Crystal  Symmetry  Case  Theory  Remark  Result
Al5Sb3Te3  Cm  -  ML-r²SCAN  -  modulus of elasticity in shear 24.1 GPa
melt-quenched amorphous Sr20.7Si14Al6.6O58.7  -  -  ML-HSE06  a learned potential made the glass  estimated band gap including tail states 5.13 eV
CoPtSn4  P4/mmm  neutral Pt vacancy, Pt-rich  ML-r²SCAN  -  formation energy 1.99 eV
KFeGaF6  C2/c  -  ML-r2SCAN+U  without LO-TO splitting  maximum zone-center phonon frequency (no LO-TO splitting) 538 cm⁻¹
Hg2Na2O6Te  C2/c  -  ML-rev-vdW-DF2  -  heat of formation -1.11 eV/atom
Al(110) contact to monolayer ZrS3  -  -  ML-r2SCAN+rVV10 with HSE06 band edges  this method failed a lab check  Schottky barrier to the conduction band 0.09 eV
CdP2Si chalcopyrite(321) surface  -  -  an ML model of the study of adsorption in HSE06 (starting from r2SCAN+rVV10's structures)  -  O adsorption energy (HSE06) -0.05 eV
As8La5Nb7S4  C2/m  -  ML-HSE06  -  estimated energy band gap 0.00 eV
Ga2ScY(101) surface  Amm2  -  ML-r²SCAN  -  γ_surf 1.33 J/m²
bilayer HfTe2  -  -  ML-r2SCAN+rVV10  this method failed a lab check  interlayer separation energy 0.310 J/m²
AuMg on a-SiO2  -  -  ML-r²SCAN  a learned potential made the glass  unrelaxed Wad 1.14 J/m²
Ta-ended ε-Fe2N-structured Ta2N(0001) covered by Fe(110)  -  -  ML-r2SCAN+rVV10  this method failed a lab check  work of separation (WoS) 5.54 J/m²
F26Mn5Rb4Sb4  C2/m  -  ML-HSE06  -  estimated energy band gap 4.00 eV
melt-quenched amorphous Hf–Si–Zr–O–N (29 at.% Hf, 6 at.% Si, 2.2 at.% Zr, 39.6 at.% O and 23.2 at.% N)  -  -  ML-r2SCAN with HSE06's shift  a learned potential made the glass; this method failed a lab check  estimated optical band gap Eg from the Tauc plot 3.63 eV
melt-quenched amorphous Al–Si–O–N (21.4 at.% Al, 21.4 at.% Si, 21.7 at.% O and 35.5 at.% N)  -  -  ML-r²SCAN  a learned potential made the glass  static k value 8.8
Al0.9375Ga0.0625As0.25P0.75/In0.375Al0.4375Ga0.1875P heterojunction, coherently strained to (001)-oriented GaP  -  -  ML-HSE06 + SOC  this method failed a lab check  conduction band offset ΔEc (positive if lower in Al0.9375Ga0.0625As0.25P0.75) 0.18 eV